Estimates for ideal, clean interfaces

BaNb4O6(001)/AgScO2(01-12) junction
functional: ML-r2SCAN+rVV10
remark: this method failed a lab check: work of separation
work of separation: 1.02 J/m²

Ba3Nb2O8(0001)/Ba4Ta2O9(0001) junction
functional: ML-r2SCAN+rVV10
work of separation: 1.18 J/m²